compound & symmetry & method & Debye temperature from the mean lattice vibrational frequency [K] \\
\hline
Zr9Cr7In14 & R3 & ML-r2SCAN & 265 \\
monoclinic Gd4MgNiO28S4Te4 & No. 5 & ML-r2SCAN+U+rVV10 & 816 \\
monoclinic CsK3O3Zn & No. 9 & ML-r2SCAN & 371 \\
SrPt2S3 & P41212 & ML-r2SCAN & 391 \\
SrMg3V2CuO10 & C2/m & ML-r2SCAN & 739 \\
triclinic Cl2H4HgNS3 & No. 2 & ML-r2SCAN+rVV10 & 1398 \\
rhombohedral InO2Rb & No. 166 & ML-r2SCAN & 480 \\
Cs3PbCl5 & Pnma & ML-r2SCAN+rVV10 & 181 \\